ordered Cd1.5Zn1.5B2O6 (space group R3, No. 146) by ML-r2SCAN meta-GGA → conduction-band effective mass 0.43 mₑ
Th6Sc3InSe3S4 (space group P4/mmm, No. 123) by ML-HSE06 hybrid DFT → predicted E_gap 0.00 eV
Ti/4H-SiC(000-1) interface by ML-r2SCAN meta-GGA → interfacial energy γ -1.45 J/m2
Sr3AgO4 (space group Pm-3m, No. 221) by ML-r2SCAN meta-GGA → predicted E_gap 0.00 eV
AgGe2B3 (space group P-3m1, No. 164), (10-10) surface by ML-r2SCAN+rVV10 → surface energy 1.28 J/m2
BaxSr1−xHfO3 (x = 0.5)/LaScxIn1−xO3 (x = 0.75) interface (substrate: K0.5Na0.5Ta0.75Nb0.25O3(001)) by an ML model of a dielectric-dependent hybrid with spin–orbit coupling (remark: this method failed a lab check) → conduction band offset (LaSc0.75In0.25O3 relative to Ba0.5Sr0.5HfO3) 1.05 eV
BaxPb1−xSnO3 (x = 0.5)/KTaxNb1−xO3 (x = 0.75) interface (substrate: YScO3(001)) by an ML model of a dielectric-dependent hybrid with spin–orbit coupling (remark: this method failed a lab check) → conduction band offset (KTa0.75Nb0.25O3 relative to Ba0.5Pb0.5SnO3) 0.00 eV
Y10Zn3Cd2O20 (space group Fd-3m), Y and Zn on each other's sites, charge: 0 by ML-r2SCAN meta-GGA → energy cost of swapping two nearby atoms 0.72 eV
Cu4HfTe4 (space group I-42m, No. 121), (103) surface, from the bulk band edges by ML-r2SCAN+rVV10 → E_vac − E_VBM 4.80 eV
PtSe2 (space group P-3m1), neutral Se vacancy, Se-rich by ML-r2SCAN+rVV10 → formation enthalpy 2.10 eV
Se7H13GeO2S2 (space group P21) by ML-HSE06 hybrid DFT → predicted E_gap 1.82 eV
amorphous B0.61Si0.25Ge0.14O1.695 by ML-r2SCAN+rVV10 (remark: a learned potential made the glass) → Young's modulus 33.4 GPa